AlGa4Cu15 (P4/mmm, #123) by ML-DFT (r2SCAN) -> intensity reflection coefficient at 450 nm 54 %
NbPd9Cu2 (P4/mmm), neutral Nb vacancy, Nb-rich by ML-DFT (r2SCAN) -> unrelaxed defect formation energy 2.9 eV
CsHf2(SbO4)3 (R-3c) by ML-DFT (r2SCAN) -> slope of E_g versus pressure 80 meV/GPa
Fe3Sb (P21/c) by ML-DFT (r2SCAN) -> ħω_p,min 3.3 eV
TaAs2(20-1) (C2/m) with a NdSe(100) (Fm-3m) overlayer by ML-r²SCAN+rVV10 -> shortest nearest-neighbor distance across the interface 2.9 Å
IrMg2CaGe (P4/mmm, #123) by ML-DFT (r2SCAN) -> J_s 0.05 T
Au4AgPd5 (P4/mmm, #123) by ML-DFT (r2SCAN) -> ħω_p,min 5.5 eV
Pd17Mo3Ag12Ti6 (P4mm, #99) by ML-DFT (r2SCAN) -> elastic stiffness constant C66 37 GPa
PdMn2I6 (P21/c, #14) by ML-r²SCAN+rVV10 -> slope of E_g versus pressure -102 meV/GPa
GaCr2SbO6 (R3, #146) by ML-DFT (r2SCAN) -> maximum e_33 over all directions 1.0 C m⁻²
MgCaAs2O7 (P-1, #2), 300 K by ML-r²SCAN+U -> anharmonic phonon linewidth as a percentage of phonon frequency (weighted by heat capacity) 3.1
GaTlRb2F6 (Fm-3m, #225) by ML-r²SCAN shifted to the HSE06 gap+SOC -> ideal solar cell efficiency for a 0.5 μm thick absorber with direct absorption only 0 %